# ML estimates for possibly hypothetical materials (not calculations)

With ML-r2SCAN, we obtain for the (10-10) surface plane of trigonal potassium platinum silicide KPt4Si4 (space group P321) a specific surface energy of 0.96 J/m².
Calculations on the (010) surface plane of monoclinic CaMoO4 (calcium molybdenum oxide) (space group P2/c) with ML-r2SCAN+U+rVV10 yield an IP of 7.55 eV.
Calculations on bilayer SnCSbH3O3 with ML-r2SCAN+rVV10 (remark: this method failed a lab check) yield a W_sep of 0.292 J/m².
Calculations on orthorhombic ordered Hg0.4Zn0.6S (space group Imm2) with ML-r2SCAN yield a m_h* of 0.79 m_0.